Estimated by a model fitted to DFT

* Ir3Si(110) (I4/mcm)/Ru5Si3(110) (Pbam): estimated r2SCAN+rVV10 separation work 5.18 J/m^2
* TlErS2(0001) (R-3m)/YCuO2(10-10) (P63/mmc): estimated r2SCAN+rVV10 separation work 0.31 J/m^2
* P-6m2 WN(0001) on P3121 GaPO4(10-10): estimated r2SCAN+rVV10 (remark: this method failed a lab check: work of separation) separation work 1.86 J/m^2
* ZrMo2(110) (Fd-3m)/IrSb3(110) (Im-3): estimated r2SCAN+rVV10 (remark: this method failed a lab check: work of separation) separation work 3.33 J/m^2
* Hf(0001) deposited on V-ended V2AlC(0001): estimated r2SCAN+rVV10 (remark: this method has passed no lab check, and failed one on pairs that react) ideal work of separation (W_sep) 4.46 J/m^2
* Ta2C(01-11) (P-3m1)/Ba3As2O8(01-12) (R-3m): estimated r2SCAN+rVV10 (remark: this method failed a lab check: work of separation) separation work 1.24 J/m^2
* TiW(110) (Fd-3m) [bcc (110)]/BN(0001) (P63/mmc): estimated r2SCAN+rVV10 (remark: this method failed a lab check: work of separation) separation work 1.18 J/m^2
* Nb(110) deposited on N-ended tungsten carbide-type TaN(0001): estimated r2SCAN+rVV10 (remark: this method has passed no lab check, and failed one on pairs that react) ideal work of separation (W_sep) 6.22 J/m^2
* Fd-3m HfW2(111) on Pa-3 PdSb2(111): estimated r2SCAN+rVV10 separation work 4.33 J/m^2
* InF3(10-14) (R-3c)/4H SiC(11-20): estimated r2SCAN+rVV10 separation work 3.08 J/m^2
* Ta2B(001) (I4/mcm)/Ta(110) (Im-3m): estimated r2SCAN+rVV10 separation work 5.42 J/m^2
* Cmcm ZrGe2(001) on I4/mcm Ta2B(101): estimated r2SCAN+rVV10 separation work 3.48 J/m^2
* TaSi2(10-10) (P6422)/MgAu(110) (Pm-3m): estimated r2SCAN+rVV10 separation work 2.2 J/m^2
* Ru(0001) deposited on brookite-type TiO2(110): estimated r2SCAN+rVV10 (remark: this method failed a lab check: a work of adhesion's change between two substrates) ideal work of separation (W_sep) 1.43 J/m^2
* LaGa2(0001) (P6/mmm)/Nb3Ge(100) (Pm-3n): estimated r2SCAN+rVV10 separation work 3.28 J/m^2
* NbTe4(100) (P4/mcc)/Ti5Si4(101) (P41212): estimated r2SCAN+rVV10 separation work 1.83 J/m^2
* Li(110) (Im-3m)/Ni3P(101) (I-4): estimated r2SCAN+rVV10 separation work 2.47 J/m^2
* Pm-3m NiAl(110) on I-42d CuGaS2(101): estimated r2SCAN+rVV10 (remark: this method failed a lab check: work of separation) separation work 1.27 J/m^2
* TaGe2(0001) (P6222)/Nb4AlC3(0001) (P63/mmc): estimated r2SCAN+rVV10 separation work 4.34 J/m^2
* InGaN2(100) (Pmc21) [wurtzite (11-20)]/NaHoS2(10-14) (R-3m): estimated r2SCAN+rVV10 separation work 1.51 J/m^2
* TiRu(110) (Pm-3m)/Na3OCl(110) (Pm-3m): estimated r2SCAN+rVV10 (remark: this method failed a lab check: work of separation) separation work 1.45 J/m^2
* NiB(111) (Cmcm)/CaCl2(110) (Pnnm): estimated r2SCAN+rVV10 (remark: this method failed a lab check: work of separation) separation work 0.3 J/m^2
* Mg(10-10) (P63/mmc)/Ti2GaN(10-11) (P63/mmc): estimated r2SCAN+rVV10 separation work 1.84 J/m^2
* WB(001) (I41/amd)/GeTe(100) (Fm-3m): estimated r2SCAN+rVV10 (remark: this method failed a lab check: work of separation) separation work 1.72 J/m^2
* PrCd(110) (Pm-3m)/Th2N2Te(103) (I4/mmm): estimated r2SCAN+rVV10 (remark: this method failed a lab check: work of separation) separation work 1.16 J/m^2
* Cs(100) (Im-3m)/NbN(100) (Fm-3m): estimated r2SCAN+rVV10 separation work 0.56 J/m^2
* Fm-3m TiN(100) on R3m Sb2TeSe2(0001): estimated r2SCAN+rVV10 (remark: this method failed a lab check: work of separation) separation work 0.58 J/m^2
* Cd(0001) deposited on BaWO4(101): estimated r2SCAN+rVV10 (remark: this method failed a lab check: a work of adhesion's change between two substrates) ideal work of separation (W_sep) 0.45 J/m^2
* K(110) (Im-3m)/Lu2WO6(101) (P2/c): estimated r2SCAN+rVV10 (remark: this method failed a lab check: work of separation) separation work 0.94 J/m^2
* Ca(111) deposited on Hf-ended SrHfO3(101): estimated r2SCAN+rVV10 (remark: this method failed a lab check: a work of adhesion's change between two substrates) ideal work of separation (W_sep) 1.3 J/m^2
* P63/mmc Zr(0001) on P63/mmc MnSb(10-10): estimated r2SCAN+rVV10 separation work 2.77 J/m^2
* Cmm2 V2MoO8(010) on Ima2 Ba2In2O5(100): estimated r2SCAN+rVV10 separation work 2.1 J/m^2